Wherever a method is named below, the value is a machine-learned estimate of what it would give, not a calculation or measurement. Some random noise has been added.

Using ML-estimated r²SCAN, we find that the relaxed work of separation (cost per unit area of detaching the film, with the impurity on the more favourable face) for K(110) in contact with TiSi(001) across an interface containing a sheet density of 6.4e14 C atoms per cm² (remark: not checked against measurements) is about 1.0 J/m².
With exchange and correlation described by ML-estimated r²SCAN, the segregation energy (best interface site versus semiconductor bulk, negative values favour pile-up) for La on Si(100) with an interstitial Ru atom at the interface (remark: an idealized interface) is about -2.35 eV.
Evaluating the E_bind (positive if bound) for neutral pair from neutral constituents for the F–Si complex (Fᵢ–Si_{Ca}) in fluorite calcium fluoride with ML-estimated HSE gives 6.7 eV.
Density functional theory with ML-estimated r²SCAN puts the dopant segregation energy (positive if the dopant prefers the semiconductor interior to every interface site) for substitutional Ga on the Si site placed at the TaGe2 (CrSi2 type)-on-Si(100) interface (remark: an idealized interface) at about -1.0 eV.
For the N_O-C_In complex in cubic In2O3, the binding energy E_b for neutral defects (> 0 is attractive) expected from ML-estimated HSE is 2.9 eV.
The short answer is that the ML-estimated r²SCAN work of separation for K(110) deposited over Cl at an areal density of 12.6 nm^-2 on Ta-terminated tungsten carbide-structured TaN(0001) (remark: not checked against measurements) is 0.0 J/m².
